Properties predicted by machine learning (not calculations)

Q: What does ML-r2SCAN shifted to the HSE06 gap give for MgGe2O5 (Pbam)?
A: The onset of direct absorption at 1 per μm is 5.05 eV.

Task: estimate the ML-r2SCAN+rVV10 shifted to the HSE06 gap result for C14H14Br2O2Se (P-1, No. 2).
Answer: onset of direct absorption at 1 per μm 3.51 eV

Q: What does ML-r2SCAN+rVV10 shifted to the HSE06 gap give for LiTl2SbS4 (I-4)?
A: The onset of direct absorption at 1 per μm is 2.65 eV.

Task: estimate the ML-r2SCAN shifted to the HSE06 gap result for ordered ZnTe0.5S1.5 (Cc, No. 9).
Answer: onset of direct absorption at 1 per μm 2.16 eV